| Formula | Space group | Case | Method | Remark | Result |
|---|---|---|---|---|---|
| amorphous Si62P18Al13Zn7 oxide | - | - | ML-r²SCAN+rVV10 | a learned potential made the glass | ΔE_form -2.80 eV atom⁻¹ |
| melt-quenched amorphous P0.74H0.26 (density 1.691 g/cm³) | - | - | ML-r²SCAN+rVV10 | a learned potential made the glass | modulus of elasticity in tension 25.8 GPa |
| monolayer PdSe2 on NiSi2(110) | - | - | ML-r²SCAN+rVV10 with HSE06 band edges | this method failed a lab check | Schottky barrier to the conduction band 0.96 eV |
| cubic AgBr(111)/hexagonal WSe2(0001) heterointerface, lattice match 2 | - | - | ML-r²SCAN+rVV10 with HSE06 band edges | - | VBO (AgBr relative to WSe2) -0.51 eV |
| melt-quenched amorphous silicon scandium aluminum titanium oxynitride (Si0.49Sc0.25Al0.14Ti0.12O1.203N0.401) | - | - | ML-r²SCAN | a learned potential made the glass | energy of formation per atom -2.63 eV atom⁻¹ |
| Mn2PtRh | Pmm2 | - | ML-r²SCAN | - | formation energy -0.54 eV atom⁻¹ |
| As3Bi3CsCu11S15 | P1 | - | ML-r²SCAN+D4 | - | bulk modulus 53 GPa |
| Ac3GaO6 (001) surface | P21 | - | ML-r²SCAN | - | valence band maximum below the vacuum level 4.60 eV |
| NbO2 | I41/a | H_{i}, at the chemical potential limit most favorable to the defect | ML-r²SCAN with HSE06 band edges | further charges may be stable | energy of defect formation with the Fermi level at the gap centre 1.15 eV |
| monolayer MoS2 on W(110) | - | - | ML-r²SCAN+rVV10 with HSE06 band edges | this method failed a lab check | Schottky barrier to the conduction band 0.79 eV |
| rhombohedral KBiS2(10-14)/tetragonal Ba2ZnN2(001) heterointerface, lattice match 2 | - | - | ML-r²SCAN+rVV10 with HSE06 band edges | - | VBO (KBiS2 relative to Ba2ZnN2) -1.27 eV |
| melt-quenched amorphous Ti0.71Ta0.25Ba0.04O2.08 | - | - | ML-r²SCAN+rVV10 | a learned potential made the glass | density ρ 5.21 g/cm^3 |
| Al2C3Ti | P4/mmm | - | ML-r²SCAN | - | formation energy -0.15 eV atom⁻¹ |
| In2GaMo4Se11 | P-1 | (01-1) surface, from the bulk band edges | ML-HSE06 | - | valence band maximum below the vacuum level 5.29 eV |
| AcGe2Ni2 | I4/mmm | - | ML-r²SCAN | - | ħω_p 4.67 eV |
| amorphous Si65Al18La13Bi4 oxide | - | - | ML-r²SCAN with HSE06's shift | a learned potential made the glass; this method failed a lab check | estimated Tauc gap 5.93 eV |
| melt-quenched amorphous Hf0.5La0.3Mg0.2O1.65 | - | - | ML-r²SCAN+rVV10 | a learned potential made the glass | modulus of elasticity in tension 116 GPa |
| CaAu5Ga2 | Immm | - | ML-r²SCAN, quasi-harmonic to first order | - | r2SCAN-calculated average linear thermal expansivity at room temperature 18.2 ppm/K |
| PtSe2 monolayer supported on AuAl2(111) | - | - | ML-r²SCAN+rVV10 with HSE06 band edges | this method failed a lab check | Schottky barrier to the conduction band 0.88 eV |
| Al2CuNiPt2Ti2 | P-4m2 | - | ML-r²SCAN | - | formation energy -0.81 eV atom⁻¹ |
| Al(001)/wolframite-type MgWO4(010) interface | - | - | ML-r²SCAN+rVV10 | this method failed a lab check | interfacial work of separation 0.61 J/m² |
| K5RbSi12H12C11O30 | P-1 | (110) surface | ML-r²SCAN+rVV10 | - | valence band maximum below the vacuum level 5.48 eV |
| MoZr2 | C2/m | (010) surface | ML-RPBE | - | RPBE ΔE_ads(*N) -2.56 eV |
| C2DyFe (010) surface | Amm2 | - | ML-r²SCAN | - | electron work function 2.98 eV |
| Ba5SnTe6 | C2/m | Ba_{i} | ML-HSE06 | further charges may be stable | (+1/0) charge transition level above the VBM 1.90 eV |
| cubic Ac(110)/trigonal PtSe2(0001) | - | - | ML-r²SCAN+rVV10 | this method failed a lab check | interfacial work of separation 1.95 J/m² |
| Ir4Mg3Mn3Pd6Re | I4/mmm | - | ML-r²SCAN | - | estimated band-gap energy 0.00 eV |
| Al on H-terminated diamond(110) | - | - | ML-r²SCAN with HSE06 band edges | this method failed a lab check | Schottky barrier to the conduction band 4.91 eV |
| AgAs6Br4Cl13Cu4 | P63/mmc | - | ML-HSEsol | - | static dielectric constant 7.2 |
| CuPt/a-ZrO2 gate stack, with 7 O/nm² at the interface | - | - | ML-r²SCAN | a learned potential made the glass | unrelaxed work of adhesion 2.40 J/m² |
| As3Ga2Li3 | P21/m | Cu_{Ga} | ML-r²SCAN+rVV10 with HSE06 band edges | further charges may be stable | acceptor ionization energy (0/-1) 0.03 eV |
| Ba4Fe3O10 | Cmce | - | ML-HSE06 | - | ε_inf 5.78 |